Rough figures, taken from calculations and perturbed at random

Q: What does approximate HSE06 give for substitutional Au on the Si sublattice in diamond cubic Si (Fd-3m)?
A: The E_C − ε(0/-1) is 0.72 eV.

Q: What does approximate HSE06 give for a La vacancy in rhombohedral LaAlO3 (R-3c)?
A: The CBM-referenced depth of ε(-2/-3) is 4.47 eV.